formula & symmetry & method & result \\
\hline
GaIr₄Fe₅ & Cmmm, orthorhombic & ML-r2SCAN & mass per unit volume 14 g/cm³ \\
Mo₃W₄Tc₄ & I4/mmm, tetragonal & ML-r2SCAN & lowest principal unscreened plasma frequency 5.7 eV \\